Approximate values from a learned model for known or invented materials (not simulated directly):

Y₆Si₂SbSe₃ (space group I4mm, #107) by ML-r2SCAN+rVV10 → bandgap calculated with spin–orbit coupling (SOC) 0.00 eV